Ag2O3(010) [Fdd2] on Rb2HgO2(101) [I4/mmm] / ML-r2SCAN+rVV10 with HSE06 band edges / valence offset (film less substrate): -0.26 eV
hexagonal GeSi6C7 (space group P63) / ML-r2SCAN, quasi-harmonic to first order / mean linear thermal expansion at 300 K by r2SCAN: 2.5 10⁻⁶/K
Bi(0001)/ZrO2(110) (polar orthorhombic hafnia structure) interface / ML-r2SCAN+rVV10 with HSE06 band edges / electron barrier: 2.56 eV
MnSO3·3H2O (space group P212121) / ML-r2SCANh / static permittivity: 6.35
triclinic Na4Zr7As14WO54 (space group P-1) / ML-r2SCAN / mean electron mass: 10.0 m_e
Pd3Pb3Bi4 (space group Fmmm) / ML-r2SCAN+rVV10 / shear modulus: 15.1 GPa
tetragonal MgBeSn2As4 (magnesium beryllium tin arsenide) (space group I-42m), Be_Mg + Mg_Be antisite pair, charge: 0 / ML-r2SCAN+rVV10 / energy to exchange two nearby atoms: 0.01 eV
cubic NaBr (sodium bromide) (space group Fm-3m) / ML-r2SCAN / mean electron mass: 0.32 m_e
hexagonal Mg-In compound MgIn2 (space group P-62m) / ML-r2SCAN / phonon-limited resistivity at 300 K: 13.3 μΩ cm
Sb(0001)/Hf-terminated SrHfO3(010) (orthorhombic perovskite structure) interface / ML-r2SCAN+rVV10 with HSE06 band edges / electron barrier: 3.36 eV
glassy Si0.6Ge0.4O2 / ML-r2SCAN (remark: a learned potential made the glass) / static dielectric constant: 4.42
Ge0.4375Si0.5625/Ge0.75Si0.25, (110) orientation, at the in-plane lattice constant of Si / ML-HSE06 with spin–orbit coupling (remark: this method failed a lab check) / hole barrier from the first layer into the second: -0.33 eV
amorphous As57Sb16S27 / ML-r2SCAN (remark: a learned potential made the glass) / static dielectric constant: 17.9
rhombohedral MgMoWN4 (magnesium molybdenum tungsten nitride) (space group R3m), (11-20) facet / ML-r2SCAN / ionization energy: 3.97 eV
K4Te3Se3 (space group P21/m), (201) surface / ML-r2SCAN+rVV10 / ionization energy: 4.23 eV
hexagonal Hf (space group P63/mmc), dilute-limit Ge incorporation / ML-r2SCAN / heat of solution from its element: -0.63 eV
Al0.9375Ga0.0625As0.125P0.875/Al0.9375In0.0625As, (110) orientation, at the in-plane lattice constant of GaAs / ML-HSE06 with spin–orbit coupling (remark: this method failed a lab check) / hole barrier from the first layer into the second: -0.34 eV
GaN channel with an Y0.9Be0.1O1.45 dielectric / ML-r2SCAN with hybrid band edges (remark: a learned potential made the glass; this method failed a lab check) / electron barrier: 1.46 eV
glassy Ge0.28Sb0.25Se0.15S0.32 / ML-r2SCAN with HSE06's shift (remark: a learned potential made the glass; this method failed a lab check) / estimated Tauc gap: 0.84 eV
stack of two HfMnO4 monolayers / ML-r2SCAN+rVV10 (remark: this method failed a lab check) / work of separation: 0.430 J/m²
MgGeAs2(110) [I-42d] on GaSb(110) [F-43m] / ML-r2SCAN+rVV10 with HSE06 band edges / valence offset (film less substrate): -0.70 eV
GaP0.75As0.25/AlP0.9375As0.0625, (110) orientation, at the in-plane lattice constant of GaAs / ML-HSE06 with spin–orbit coupling (remark: this method failed a lab check) / electron barrier from the first layer into the second: -0.36 eV
InSb/In0.4375Al0.5625As on AlP0.3125Sb0.6875(001) / ML-HSE06 with spin–orbit coupling (remark: this method failed a lab check) / electron barrier from the first layer into the second: 0.13 eV
SiC(100) [F-43m] on BaO2(001) [I4/mmm] / ML-r2SCAN+rVV10 with HSE06 band edges / valence offset (film less substrate): -0.13 eV